Estimated by a model fitted to DFT

1. alpha-Al2O3, Fe_i–Ga_Al pair: ML-estimated HSE06 binding energy (positive if they attract) (Ga_Al(-1) + Fe_i(0) → Ga_Al–Fe_i(-1)) 0.84 eV
2. diamond (C), F_i–As_C pair: ML-estimated HSE06 binding energy (positive if they attract) (As_C(+1) + F_i(-1) → As_C–F_i(0)) 0.89 eV
3. 3C-SiC, Be_i–P_C pair: ML-estimated HSE06 binding energy (positive if they attract) (Fermi level at the valence band's top) -0.87 eV
4. diamond cubic Si (Fd-3m), C_i–Zr_Si pair: ML-predicted HSE06 binding energy (positive if they attract) (Fermi level at the conduction band's bottom) 0.74 eV
5. anatase (TiO2), Fe_Ti–Al_Ti pair: surrogate HSE06 binding energy (positive if they attract) (Al_Ti(-1) + Fe_Ti(-1) → Al_Ti–Fe_Ti(-2)) -0.04 eV
6. monoclinic HfO2, Na_i–F_i pair: estimated HSE06 binding energy (positive if they attract) (F_i(-1) + Na_i(+1) → F_i–Na_i(0)) 0.67 eV
7. monoclinic ZrO2, Sn_Zr–C_O pair: estimated HSE06 (remark: shallow levels aren't counted) transition level above valence band (+6/+4) 1.97 eV